# Machine-learning estimates for known or invented materials

crystal, space group, case, functional, remark, E_vac − E_VBM [eV]
Cu3 O8 V2(110) surface, Cmce, -, ML-r2SCAN, -, 7.3
Ba3 Ga3 N5(0001) surface, R-3m, -, ML-r2SCAN, -, 2.0
Gd2 Hf1 Mg1 O15 Y6(01-1) surface, P-1, -, ML-r2SCAN, -, 5.7
Li1 N2 Nb1(100) surface, I-42d, -, ML-r2SCAN, -, 3.9
Ag9 Ga1 Se6(100) surface, P2_13, -, ML-r2SCAN+rVV10, -, 5.5
LiNdBr4, P-1, (11-1) surface, ML-r2SCAN+rVV10, 4f levels left out, 7.4
Ba3 Hf1 Se7 Si1(001) surface, I4/mmm, -, ML-r2SCAN, -, 4.7
Au2 Ba1 Se4 Sn1(010) surface, I222, -, ML-r2SCAN, -, 5.9
F1 Li2 Ni1 O4 P1(101) surface, Pnma, -, ML-r2SCAN+U, -, 6.0
Ga2 Pd1 S4(11-1) surface, P2/c, -, ML-r2SCAN, -, 5.8
B60 Ba9 O20(10-2) surface, P2_1, -, ML-r2SCAN, -, 3.8
Li1 Mo6 Na3 Se8(132) surface, P-1, -, ML-r2SCAN+rVV10, -, 4.4
Cd1 Ge1 S3(110) surface, Pnma, -, ML-r2SCAN, -, 6.2
F1 I1 O2(100) surface, Pca2_1, -, ML-r2SCAN, -, 8.0
(HCl)(Cl2), P21/c, (001) surface, ML-r2SCAN+rVV10, -, 7.4
Ag1 In1 Te4 Zn2(103) surface, I-4, -, ML-r2SCAN+rVV10, -, 5.3
Al3 N5 Sr3(10-1) surface, P-1, -, ML-LDA, -, 2.4
As8 Ba1(100) surface, P-1, -, ML-r2SCAN, -, 4.1
F8 K2 Sn1(100) surface, C2/m, -, ML-r2SCAN+rVV10, -, 8.7
Al2 N5 P1 Zn2(112) surface, P4/nmm, -, ML-r2SCAN, -, 4.9
Cr1 F3 N1(102) surface, P2_1/c, -, ML-r2SCAN, -, 8.5
O7 Pb1 Sm2 Zr1(110) surface, Ama2, -, ML-r2SCAN, 4f levels left out, 6.3
N2 Na1 Ta1(103) surface, P4_12_12, -, ML-r2SCAN, -, 3.7
Ga2 O4 Pt1(001) surface, P2_1, -, ML-r2SCAN, -, 6.0
C8 Ge1 Si7(01-12) surface, P3m1, -, ML-r2SCAN, -, 5.5
Li3 O6 Sb1 Sr2(134) surface, Fddd, -, ML-r2SCAN, -, 4.5
Ge3 Mn5 O12(112) surface, I4_1/a, -, ML-r2SCAN+U, -, 5.7
orthorhombic perovskite BaCeO3(112) surface, Pnma, -, ML-r2SCAN, -, 5.4
Ge1 O6 Ta2(110) surface, P4_2/mnm, -, ML-r2SCAN+U, -, 6.5
Ba4 Hf1 N4(01-1) surface, P-1, -, ML-r2SCAN+rVV10, -, 1.6
ZnMnO3, Pnma, (121) surface, ML-r2SCAN+U, -, 6.8
Al1 O2 Rb1(001) surface, P4/nmm, -, ML-r2SCAN+rVV10, -, 2.8